Estimated by a model fitted to DFT

Within ML-estimated HSE06, a complex of an extra N atom between lattice sites and an empty O lattice site at nearest-neighbour separation in monoclinic HfO2 is found to have a complex binding energy with E_F at the conduction band's bottom of 0.59 eV.
The Ba_Zr-Li_i pair in m-ZrO2 was studied in ML-predicted HSE06, where its binding energy (positive if they attract) (Fermi level at mid-gap) equals 0.64 eV.
Within surrogate HSE06, the K_Si-Cr_i complex in c-Si (remark: shallow levels aren't counted) is found to have an energy of the 0/-1 transition above the valence band top of 0.82 eV.
Within ML-HSE06, a nearest-neighbor pair of Sn on the Sr site and a S atom occupying an O site in antiferrodistortive SrTiO3 (remark: shallow levels aren't counted) is found to have a ε(+2/0) − E_V of 2.68 eV.
Substitutional Ge on the Ni sublattice diffusing with a Ni vacancy in fluorite-type NiSi2 was studied in ML-r2SCAN, where its rate-limiting migration barrier equals 3.19 eV.
Within estimated HSE06, Ba in place of one Ge atom next to Cu replacing a Ge atom in rutile GeO2 is found to have an association energy for Ba_Ge(-2) + Cu_Ge(-3) → Ba_Ge–Cu_Ge(-5) of -1.62 eV.
Gallium in place of one selenium atom paired with a rhenium atom occupying a tungsten site in bulk 2H-WSe2 was studied in ML-HSE06, where its neutral complex dissociation energy equals 1.41 eV.
Within ML-estimated HSE06, the 1NN complex of Li on the La sublattice with a single Al atom replacing La in hexagonal La2O3 (remark: shallow levels aren't counted) is found to have a ε(0/-2) above the valence band maximum of 1.41 eV.
Within ML-estimated r2SCAN, Zn on the Si site paired with a Si vacancy in fluorite-type CoSi2 is found to have an energy barrier for diffusion (excluding formation) of 1.79 eV.
Within ML-predicted HSE06, the Ga_P-Ga_P complex in zinc-blende InP (space group F-43m) (remark: shallow levels aren't counted) is found to have a depth of the -1/-2 level below the CBM of 0.23 eV.
Within ML-estimated r2SCAN, the interstitial He atom [0] in CdTe (space group F-43m) (zinc-blende) is found to have a rate-limiting migration barrier of 0.51 eV.
Within ML-HSE06, Ta in place of one Al atom next to a Mn atom at an interstitial site in wurtzite AlN (space group P63mc) (remark: shallow levels aren't counted) is found to have a thermodynamic charge transition level (+1/0) from the valence band of 4.27 eV.
Within ML-predicted HSE06, C on O's site next to interstitial Fe in wurtzite ZnO (space group P63mc) is found to have a binding energy of the complex formed via C_O(0) + Fe_i(+2) → C_O–Fe_i(+2) of 1.73 eV.
Within surrogate r2SCAN, P_i, q = +1 in zinc-blende ZnTe is found to have a migration barrier of 0.53 eV.
The first-neighbour pair formed by the Zn_B substitutional defect and a single Sn atom replacing B in zinc-blende BAs was studied in ML-estimated HSE06, where its energy released by the reaction Sn_B(+1) + Zn_B(-1) → Sn_B–Zn_B(0) equals 0.25 eV.
Within ML-estimated HSE06, the Cu_Ge-Pt_Si pair in zinc-blende SiGe (space group F-43m) (an ordered alloy) is found to have a binding energy (positive if they attract) (Cu_Ge(-1) + Pt_Si(0) → Cu_Ge–Pt_Si(-1)) of 1.41 eV.
Within estimated HSE06, Si on Ti's site next to Te on O's site in anatase TiO2 is found to have a complex binding energy, Si_Ti(0) + Te_O(0) → Si_Ti–Te_O(0) of 0.6 eV.
C at a Ga site paired with Sc on the Ga site in zinc-blende GaP was studied in ML-estimated HSE06, where its energy lowering upon pairing, C_Ga(+1) + Sc_Ga(0) → C_Ga–Sc_Ga(+1) equals 0.24 eV.
Within ML-HSE06, a single Ga atom replacing Zn adjacent to the As_S substitutional defect in zinc-blende ZnS (space group F-43m) is found to have a pair binding energy (As_S(-1) + Ga_Zn(+1) → As_S–Ga_Zn(0)) of 0.93 eV.
The +2 state of the W interstitial in InGaZnO4 (space group P2/m) (ordered crystalline) was studied in ML-r2SCAN, where its rate-limiting migration barrier equals 1.39 eV.
Within surrogate HSE06, a complex of a Co atom at an interstitial site and a Fe_i interstitial in cubic GaAs is found to have a fixed-charge binding energy (q = +1) of 0.21 eV.
Na migration by the vacancy mechanism in SiC (space group F-43m) (3C, on C's site, paired with a vacancy of C, charge -1) was studied in surrogate r2SCAN, where its activation energy for migration equals 5.08 eV.
Within ML-r2SCAN, the P_Al–V_Al complex, q = -1 in Al2O3 (space group R-3c) (corundum) is found to have a diffusion barrier of 2.71 eV.
Sc on In's site next to interstitial vanadium (V, which isn't a vacancy) in bixbyite In2O3 (space group Ia-3) was studied in surrogate DFT-HSE06, where its binding energy E_b for (Sc_In–vanadium_i)[+2] formed from Sc_In[0] + vanadium_i[+2] (positive if bound) equals 0.25 eV.